Estimates for ideal, clean interfaces

We ran estimated r2SCAN+rVV10 on AgMg(110) on TiSi(110) (FeB structure) (remark: this method has passed no lab check, and failed one on pairs that react) and found that its work of separation is 1.86 J m-2.